Machine-learning estimates, not calculations

tetragonal barium peroxide (110)/cubic rubidium fluoride (100) interface by surrogate r2SCAN+rVV10 -> W_sep 0.3 J/m^2